Surrogate-model predictions

formula; system; theory; association energy for Ta_Zr(0) + Li_i(-1) → Ta_Zr–Li_i(-1) [eV]
monoclinic ZrO2; nearest-neighbour pair of one Li atom in an interstitial position and a single Ta atom replacing Zr; ML-estimated HSE06; 0.29